Values estimated by a neural network (not first-principles results).

Task: estimate the ML-r²SCAN result for the (110) surface of CoS (P4/m).
Answer: surface energy 0.4 J/m²

Q: What does ML-PBEsol give for the (11-22) surface of Zr5MnAs3 (P63/mcm)?
A: The surface energy is 1.6 J/m².

Q: What does ML-r2SCAN+rVV10 give for TiZr2N3 (P-3m1)?
A: The shear modulus is 172 GPa.

Q: What does ML-r2SCAN+rVV10 give for ZnIn2O4 (P-42m)?
A: The shear modulus is 47 GPa.

Q: What does ML-r2SCAN+rVV10 give for amorphous Sb20S39Te41 (remark: a learned potential made the glass)?
A: The Young's modulus is 20 GPa.

Q: What does ML-r²SCAN give for the (311) face of Tc2TiAg (Fm-3m)?
A: The work function is 4.0 eV.

Q: What does ML-HSE06 give for Sr2Ga2O5 (Pbam)?
A: The electronic permittivity is 3.5.

Q: What does ML-HSE06 give for Cs2Cd3S4 (Ibam)?
A: The predicted band gap is 3.2 eV.

Task: estimate the ML-r²SCAN result for Sr2InSn4 (P2_1/m).
Answer: shear modulus 16 GPa

Q: What does ML-r2SCAN with HSE06 band edges give for a Ti2N/F-terminated diamond(110) stack (remark: this method failed a lab check)?
A: The electron barrier is 1.2 eV.

Task: estimate the ML-r²SCAN result for the (10-15) face of Hf2Sc4Ta2B3C3 (P6_3/mmc).
Answer: work function 3.6 eV

Task: estimate the ML-r2SCAN+rVV10 with HSE06 band edges result for monolayer WS2 in contact with Bi(01-12) (remark: this method failed a lab check).
Answer: electron barrier 0.5 eV